MoWLaO₆ in P-31c, no. 163; ML-HSE06; estimated least direct gap 2.1 eV
H₁₇C₁₇SI₈N₅ in P-6m2, no. 187; ML-r2SCAN+rVV10; estimated least direct gap 1.3 eV
AcSr₂NaSe₄ in P2/m, no. 10; ML-r2SCAN+rVV10; estimated least direct gap 2.1 eV
Sr₄As₂Te in I-42d, no. 122; ML-r2SCAN+rVV10; estimated least direct gap 1.9 eV